Estimated by a model fitted to DFT

With ML-estimated HSE06, we obtain for Lu replacing a Hf atom paired with a vacancy on the Hf site in baddeleyite-type HfO2 a fixed-charge binding energy (q = -5) of -0.67 eV.

Calculations on Sb on Hf's site next to interstitial vanadium (V, which isn't a vacancy) in HfSiO4 (I41/amd) with surrogate HSE06 (remark: shallow levels aren't counted) yield a transition level above valence band (+3/+2) of 2.66 eV.

With ML-estimated r2SCAN, we obtain for Zr_Zn bound to a nearest-neighbour Zn vacancy, q = 0 in ZnO (wurtzite) a migration energy of 1.43 eV.

With ML-estimated HSE06, we obtain for the first-neighbour pair formed by a single P atom replacing O and a single Be atom replacing Y in bixbyite Y2O3 a pair binding energy at total charge +4 of 4.4 eV.

With estimated HSE06, we obtain for Zn on B's site next to interstitial F in bulk hexagonal BN (remark: shallow levels aren't counted) a E(0/-1) − E_VBM of 2 eV.

Calculations on a nearest-neighbor pair of a V_C vacancy and silver at a silicon site in 4H-SiC with ML-predicted HSE06 yield a binding energy (positive if they attract) (Ag_Si(-2) + v_C(0) → Ag_Si–v_C(-2)) of 3.66 eV.

With ML-predicted HSE06, we obtain for interstitial N next to interstitial O in alpha-quartz SiO2 (P3221) a binding energy (positive if they attract) (N_i(+1) + O_i(0) → N_i–O_i(+1)) of 2.35 eV.

With ML-predicted HSE06, we obtain for As_int^+3 in ZrO2 (tetragonal) an energy barrier for diffusion (excluding formation) of 1.94 eV.

Calculations on F(i) with charge -1 in zinc-blende ZnS with ML-predicted r2SCAN yield a diffusion barrier of 1.24 eV.

With surrogate HSE06, we obtain for the nearest-neighbour configuration of a single H interstitial and Re occupying one Al site in w-AlN (remark: shallow levels aren't counted) a transition level above valence band (+4/+3) of 0.01 eV.

Calculations on substitutional Fe on the Ga site immediately neighbouring the Cl interstitial in β-Ga2O3 (C2/m) with surrogate HSE06 yield a binding energy (positive if they attract) (Fermi level at the host's own trapped hole's level) of -0.21 eV.

Calculations on the V_Ga defect directly beside Sc substituting for Zn in crystalline InGaZnO4, with Ga and Zn ordered in rows with ML-predicted HSE06 (remark: shallow levels aren't counted) yield a thermodynamic +1/-1 level above the valence band of 1.29 eV.

With ML-predicted r2SCAN, we obtain for interstitially diffusing Ca [+2] in HfZrO4 (ordered ferroelectric) a long-range migration barrier of 2.2 eV.

Calculations on interstitial Li next to interstitial Ni in C (Fd-3m) with ML-HSE06 (remark: shallow levels aren't counted) yield a +2/+1 ionization level above the VBM of 0.75 eV.

With ML-predicted r2SCAN, we obtain for Pd_i carrying total charge +1 in LaAlO3 (R-3c) (rhombohedral) a migration barrier of 1.72 eV.

Calculations on P hopping via vacancies in Nb (Im-3m) (bcc, on Nb's site, paired with a vacancy of Nb) with estimated r2SCAN yield a migration enthalpy of 1.11 eV.

With ML-estimated HSE06, we obtain for migration of interstitial Br in Ge (Fd-3m) (diamond-cubic, charge +3) a kinetic barrier to long-range diffusion of 1.81 eV.

Calculations on the In-on-Mg substitution immediately neighbouring a vacancy on the Mg sublattice in rock-salt MgO with ML-estimated HSE06 yield an association energy for In_Mg(+1) + v_Mg(-1) → In_Mg–v_Mg(0) of 0.59 eV.

Calculations on a complex of carbon in place of one nitrogen atom and a manganese atom at an interstitial site in wurtzite GaN (P63mc) with estimated HSE06 (remark: shallow levels aren't counted) yield a thermodynamic +2/+1 level above the valence band of 1.26 eV.

Calculations on interstitial tin diffusion in GaP (F-43m) (zinc-blende, charge +2) with surrogate r2SCAN yield a kinetic barrier to long-range diffusion of 1.35 eV.

Calculations on the Zr_B-V_B pair in cubic BAs (F-43m) with estimated HSE06 (remark: shallow levels aren't counted) yield a ε(-1/-2) above the valence band maximum of 1.21 eV.

With surrogate HSE06, we obtain for interstitial Zr diffusion in CaF2 (Fm-3m) (fluorite-type, charge +2) a migration barrier of 1.87 eV.

With ML-predicted HSE06, we obtain for vanadium migration by the interstitial mechanism in ZnTe (F-43m) (zinc-blende, charge +1) a migration barrier of 0.95 eV.

Calculations on Zr in place of one Al atom beside P replacing an Al atom in theta-Al2O3 with estimated HSE06 yield a fixed-charge binding energy for P_Al(0) + Zr_Al(+1) → P_Al–Zr_Al(+1) of 0.81 eV.